Estimates from a network trained on simulations for real and hypothetical materials

Calculations on the GaSb/In₀.₁₂₅Al₀.₁₂₅Ga₀.₇₅As₀.₅Sb₀.₅ interface, (001) orientation, at the in-plane lattice constant of InP with ML-HSE06+SOC (remark: this method failed a lab check) yield a band offset VBM(GaSb) − VBM(In₀.₁₂₅Al₀.₁₂₅Ga₀.₇₅As₀.₅Sb₀.₅) of 0.5 eV.

With ML-HSE06+SOC, we obtain for the InP/Mg₀.₅Cd₀.₅Se interface, (001) orientation, at the in-plane lattice constant of InP (remark: this method failed a lab check) a band offset VBM(InP) − VBM(Cd₀.₅Mg₀.₅Se) of 0.7 eV.

With ML-HSE06+SOC, we obtain for In0.1875Ga0.8125As0.25Sb0.75/In0.875Ga0.125P on InAs0.1875P0.8125(001) (remark: this method failed a lab check) a band offset VBM(In₀.₁₈₇₅Ga₀.₈₁₂₅As₀.₂₅Sb₀.₇₅) − VBM(In₀.₈₇₅Ga₀.₁₂₅P) of 1.0 eV.

With ML-HSE06+SOC, we obtain for the GaAs/Al₀.₇₅Ga₀.₂₅As₀.₇₅Sb₀.₂₅ interface, (110) orientation, at the in-plane lattice constant of GaP₀.₉₃₇₅Sb₀.₀₆₂₅ (remark: this method failed a lab check) a band offset VBM(GaAs) − VBM(Al₀.₇₅Ga₀.₂₅As₀.₇₅Sb₀.₂₅) of -0.1 eV.

Calculations on the Ga₀.₅In₀.₅As/GaSb₀.₆₂₅As₀.₃₇₅ interface, (001) orientation, at the in-plane lattice constant of Si₀.₂₅Ge₀.₇₅ with ML-HSE06+SOC (remark: this method failed a lab check) yield a band offset VBM(In₀.₅Ga₀.₅As) − VBM(GaAs₀.₃₇₅Sb₀.₆₂₅) of -0.6 eV.

Calculations on the Al₀.₆₈₇₅In₀.₃₁₂₅N/Ga₀.₄₃₇₅Al₀.₅₆₂₅N interface, (0001) orientation, at the in-plane lattice constant of ZnO with ML-HSE06+SOC (remark: this method failed a lab check) yield a band offset VBM(In₀.₃₁₂₅Al₀.₆₈₇₅N) − VBM(Al₀.₅₆₂₅Ga₀.₄₃₇₅N) of 0.2 eV.

Calculations on Si0.21875Ge0.78125/Hg0.25Zn0.5Mg0.25S on Si0.5Ge0.5(001) with ML-HSE06+SOC (remark: this method failed a lab check) yield a band offset VBM(Si₀.₂₁₈₇₅Ge₀.₇₈₁₂₅) − VBM(Hg₀.₂₅Zn₀.₅Mg₀.₂₅S) of 1.8 eV.

With ML-HSE06+SOC, we obtain for the In₀.₁₈₇₅Ga₀.₈₁₂₅As₀.₅Sb₀.₅/InP interface, (001) orientation, at the in-plane lattice constant of GaAs (remark: this method failed a lab check) a band offset VBM(In₀.₁₈₇₅Ga₀.₈₁₂₅As₀.₅Sb₀.₅) − VBM(InP) of 1.0 eV.

With ML-HSE06+SOC, we obtain for the Ga₀.₈₁₂₅Al₀.₁₈₇₅N/Mg₀.₃₁₂₅Cd₀.₁₂₅Zn₀.₅₆₂₅O interface, (10−10) orientation, at the in-plane lattice constant of Al₀.₅Ga₀.₅N (remark: this method failed a lab check) a band offset VBM(Al₀.₁₈₇₅Ga₀.₈₁₂₅N) − VBM(Mg₀.₃₁₂₅Cd₀.₁₂₅Zn₀.₅₆₂₅O) of 0.0 eV.

Calculations on the Ga₀.₈₇₅In₀.₁₂₅Sb/Al₀.₁₈₇₅In₀.₈₁₂₅As interface, (001) orientation, at the in-plane lattice constant of GaSb with ML-HSE06+SOC (remark: this method failed a lab check) yield a band offset VBM(In₀.₁₂₅Ga₀.₈₇₅Sb) − VBM(In₀.₈₁₂₅Al₀.₁₈₇₅As) of 0.7 eV.

Calculations on the Mg₀.₉₃₇₅Hg₀.₀₆₂₅Se/Hg₀.₆₂₅Mg₀.₃₇₅Se₀.₅Te₀.₅ interface, (110) orientation, at the in-plane lattice constant of Zn₀.₇₅Mg₀.₂₅Te with ML-HSE06+SOC (remark: this method failed a lab check) yield a band offset VBM(Hg₀.₀₆₂₅Mg₀.₉₃₇₅Se) − VBM(Hg₀.₆₂₅Mg₀.₃₇₅Se₀.₅Te₀.₅) of -1.2 eV.

With ML-HSE06+SOC, we obtain for InAs0.75P0.25/In0.0625Ga0.9375Sb on InP(001) (remark: this method failed a lab check) a band offset VBM(InAs₀.₇₅P₀.₂₅) − VBM(In₀.₀₆₂₅Ga₀.₉₃₇₅Sb) of -0.9 eV.

With ML-HSE06+SOC, we obtain for the In₀.₅Al₀.₅As₀.₃₁₂₅P₀.₆₈₇₅/ZnSe interface, (001) orientation, at the in-plane lattice constant of GaAs (remark: this method failed a lab check) a band offset VBM(In₀.₅Al₀.₅As₀.₃₁₂₅P₀.₆₈₇₅) − VBM(ZnSe) of 0.4 eV.

Calculations on ZnSe0.6875Te0.3125/Cd0.1875Mg0.8125S on GaP0.5625Sb0.4375(001) with ML-HSE06+SOC (remark: this method failed a lab check) yield a band offset VBM(ZnSe₀.₆₈₇₅Te₀.₃₁₂₅) − VBM(Cd₀.₁₈₇₅Mg₀.₈₁₂₅S) of 1.8 eV.

With ML-HSE06+SOC, we obtain for the In₀.₅Al₀.₁₈₇₅Ga₀.₃₁₂₅As/Zn₀.₈₁₂₅Hg₀.₁₈₇₅Se interface, (001) orientation, at the in-plane lattice constant of InP (remark: this method failed a lab check) a band offset VBM(In₀.₅Al₀.₁₈₇₅Ga₀.₃₁₂₅As) − VBM(Hg₀.₁₈₇₅Zn₀.₈₁₂₅Se) of 0.5 eV.

With ML-HSE06+SOC, we obtain for the GaAs/In₀.₂₅Al₀.₆₈₇₅Ga₀.₀₆₂₅P interface, (001) orientation, at the in-plane lattice constant of In₀.₂₅Al₀.₇₅P (remark: this method failed a lab check) a band offset VBM(GaAs) − VBM(In₀.₂₅Al₀.₆₈₇₅Ga₀.₀₆₂₅P) of 1.0 eV.

With ML-HSE06+SOC, we obtain for the Si₀.₂₁₈₇₅Ge₀.₆₅₆₂₅Sn₀.₁₂₅/Ge₀.₇₈₁₂₅Si₀.₂₁₈₇₅ interface, (110) orientation, at the in-plane lattice constant of Ge (remark: this method failed a lab check) a band offset VBM(Si₀.₂₁₈₇₅Ge₀.₆₅₆₂₅Sn₀.₁₂₅) − VBM(Si₀.₂₁₈₇₅Ge₀.₇₈₁₂₅) of 0.2 eV.

Calculations on the Ge₀.₉₆₈₇₅Si₀.₀₃₁₂₅/Ge₀.₁₂₅Si₀.₈₇₅ interface, (110) orientation, at the in-plane lattice constant of Ge with ML-HSE06+SOC (remark: this method failed a lab check) yield a band offset VBM(Si₀.₀₃₁₂₅Ge₀.₉₆₈₇₅) − VBM(Si₀.₈₇₅Ge₀.₁₂₅) of 0.5 eV.

Calculations on the In₀.₁₂₅Al₀.₆₈₇₅Ga₀.₁₈₇₅P₀.₆₂₅Sb₀.₃₇₅/In₀.₅₆₂₅Ga₀.₄₃₇₅As₀.₀₆₂₅P₀.₉₃₇₅ interface, (110) orientation, at the in-plane lattice constant of Zn₀.₉₃₇₅Mg₀.₀₆₂₅S with ML-HSE06+SOC (remark: this method failed a lab check) yield a band offset VBM(In₀.₁₂₅Al₀.₆₈₇₅Ga₀.₁₈₇₅P₀.₆₂₅Sb₀.₃₇₅) − VBM(In₀.₅₆₂₅Ga₀.₄₃₇₅As₀.₀₆₂₅P₀.₉₃₇₅) of 0.5 eV.

With ML-HSE06+SOC, we obtain for the Ga₀.₈₇₅Al₀.₁₂₅P/Al₀.₉₃₇₅In₀.₀₆₂₅P interface, (001) orientation, at the in-plane lattice constant of GaAs (remark: this method failed a lab check) a band offset VBM(Al₀.₁₂₅Ga₀.₈₇₅P) − VBM(In₀.₀₆₂₅Al₀.₉₃₇₅P) of 0.5 eV.

Calculations on the Hg₀.₁₈₇₅Zn₀.₈₁₂₅S₀.₉₃₇₅Se₀.₀₆₂₅/GaAs interface, (001) orientation, at the in-plane lattice constant of ZnSe with ML-HSE06+SOC (remark: this method failed a lab check) yield a band offset VBM(Hg₀.₁₈₇₅Zn₀.₈₁₂₅S₀.₉₃₇₅Se₀.₀₆₂₅) − VBM(GaAs) of -1.1 eV.

Calculations on the In₀.₂₅Al₀.₇₅As₀.₈₇₅P₀.₁₂₅/Al₀.₁₂₅In₀.₈₇₅P interface, (001) orientation, at the in-plane lattice constant of GaAs with ML-HSE06+SOC (remark: this method failed a lab check) yield a band offset VBM(In₀.₂₅Al₀.₇₅As₀.₈₇₅P₀.₁₂₅) − VBM(In₀.₈₇₅Al₀.₁₂₅P) of 0.1 eV.

Calculations on In0.5Ga0.5As/Cd0.75Mg0.25S0.6875Se0.3125 on InAs(001) with ML-HSE06+SOC (remark: this method failed a lab check) yield a band offset VBM(In₀.₅Ga₀.₅As) − VBM(Cd₀.₇₅Mg₀.₂₅S₀.₆₈₇₅Se₀.₃₁₂₅) of 1.3 eV.

Calculations on the InAs₀.₁₈₇₅P₀.₃₇₅Sb₀.₄₃₇₅/Ga₀.₂₅In₀.₇₅As interface, (110) orientation, at the in-plane lattice constant of InAs with ML-HSE06+SOC (remark: this method failed a lab check) yield a band offset VBM(InAs₀.₁₈₇₅P₀.₃₇₅Sb₀.₄₃₇₅) − VBM(In₀.₇₅Ga₀.₂₅As) of 0.3 eV.

With ML-HSE06+SOC, we obtain for the Ga₀.₈₇₅In₀.₁₂₅As/Ga₀.₁₈₇₅Al₀.₈₁₂₅As interface, (001) orientation, at the in-plane lattice constant of In₀.₁₇₅Ga₀.₈₂₅As (remark: this method failed a lab check) a band offset VBM(In₀.₁₂₅Ga₀.₈₇₅As) − VBM(Al₀.₈₁₂₅Ga₀.₁₈₇₅As) of 0.4 eV.

Calculations on the Ge₀.₀₉₃₇₅Si₀.₉₀₆₂₅/Ge₀.₃₁₂₅Si₀.₆₈₇₅ interface, (001) orientation, at the in-plane lattice constant of Si₀.₅Ge₀.₅ with ML-HSE06+SOC (remark: this method failed a lab check) yield a band offset VBM(Si₀.₉₀₆₂₅Ge₀.₀₉₃₇₅) − VBM(Si₀.₆₈₇₅Ge₀.₃₁₂₅) of -0.1 eV.

Calculations on the Zn₀.₅Hg₀.₅Te/Ga₀.₃₁₂₅In₀.₆₈₇₅Sb interface, (110) orientation, at the in-plane lattice constant of CdTe with ML-HSE06+SOC (remark: this method failed a lab check) yield a band offset VBM(Hg₀.₅Zn₀.₅Te) − VBM(In₀.₆₈₇₅Ga₀.₃₁₂₅Sb) of -0.4 eV.

Calculations on the ZnTe/Mg₀.₇₅Cd₀.₂₅Se interface, (001) orientation, at the in-plane lattice constant of Zn₀.₆₈₇₅Cd₀.₃₁₂₅S with ML-HSE06+SOC (remark: this method failed a lab check) yield a band offset VBM(ZnTe) − VBM(Cd₀.₂₅Mg₀.₇₅Se) of 1.7 eV.

Calculations on the Si₀.₄₃₇₅Ge₀.₅Sn₀.₀₆₂₅/Si₀.₂₅Ge₀.₇₁₈₇₅Sn₀.₀₃₁₂₅ interface, (001) orientation, at the in-plane lattice constant of Si₀.₅Ge₀.₅ with ML-HSE06+SOC (remark: this method failed a lab check) yield a band offset VBM(Si₀.₄₃₇₅Ge₀.₅Sn₀.₀₆₂₅) − VBM(Si₀.₂₅Ge₀.₇₁₈₇₅Sn₀.₀₃₁₂₅) of -0.1 eV.

With ML-HSE06+SOC, we obtain for the Ga₀.₉₃₇₅In₀.₀₆₂₅As/Sn₀.₀₉₃₇₅Si₀.₉₀₆₂₅ interface, (001) orientation, at the in-plane lattice constant of Si (remark: this method failed a lab check) a band offset VBM(In₀.₀₆₂₅Ga₀.₉₃₇₅As) − VBM(Si₀.₉₀₆₂₅Sn₀.₀₉₃₇₅) of 0.1 eV.

Calculations on In0.3125Ga0.6875As/In0.5625Al0.4375As0.875Sb0.125 on In0.375Al0.625As(001) with ML-HSE06+SOC (remark: this method failed a lab check) yield a band offset VBM(In₀.₃₁₂₅Ga₀.₆₈₇₅As) − VBM(In₀.₅₆₂₅Al₀.₄₃₇₅As₀.₈₇₅Sb₀.₁₂₅) of 0.0 eV.

With ML-HSE06+SOC, we obtain for the AlAs₀.₆₂₅P₀.₁₈₇₅Sb₀.₁₈₇₅/Ge interface, (001) orientation, at the in-plane lattice constant of AlP (remark: this method failed a lab check) a band offset VBM(AlAs₀.₆₂₅P₀.₁₈₇₅Sb₀.₁₈₇₅) − VBM(Ge) of -0.9 eV.